In2Hf2O7 in #12 | ML-r2SCANh | static dielectric constant: 11.0
PbTaO3 in #221, (310) surface | ML-r2SCAN+rVV10 | E_surf: 0.87 J/m2
Zr4Mo3Fe in #166, (01-18) surface | ML-DFT (r2SCAN) | vacuum work function: 4.09 eV
RuTe2 in #58, arsenic dopant on a tellurium site, in the growth regime where the defect forms most readily | ML-r2SCAN with HSE06 band edges (remark: further charges may be stable) | midgap formation energy: 0.32 eV
LiLaZn7Sn3O16 in #3 | ML-DFT (r2SCAN) | bulk modulus B0: 146 GPa
Lu2PtTe2 in #166 | ML-r2SCAN+rVV10 | estimated band gap Eg: 0.00 eV
SrPdAuGe2 in #65 | ML-PBEsol + SOC | electron-phonon resistivity at 300 K: 25.7 uOhm cm
BaMoO4 in C2/m, O vacancy, in the growth that favours it most | ML-r2SCAN with HSE06 band edges (remark: further charges may be stable) | midgap formation energy: 0.67 eV
ErS in Fm-3m, (100) surface | an ML model of the study of adsorption in HSE06+D4 (starting from r2SCAN+rVV10's structures) | COOH adsorption energy (HSE06+D4): -1.65 eV
corundum-type Mg4Nb2O9 (0001)/cubic AlAs (110) heterojunction | ML-r2SCAN+rVV10 with HSE06 band edges | valence band offset of Mg4Nb2O9 with respect to AlAs: -2.23 eV
C12H10I2Pa2O4Pd in P-1 | ML-r2SCAN+rVV10 | effective mass of holes: 5.3 m_0
a-Hf-Sc-Al-O-N (cation ratio Hf:Sc:Al = 51:34:15, N/(N+O) = 0.5) | ML-r2SCAN with HSE06's shift (remark: a learned potential made the glass; this method failed a lab check) | estimated optical gap E_opt from Tauc extrapolation: 3.37 eV